A fitted model's guesses for known or invented materials.

an ML model of a learned potential gives amorphous Si58Ta42 oxide a density of 4.16 g/cm³.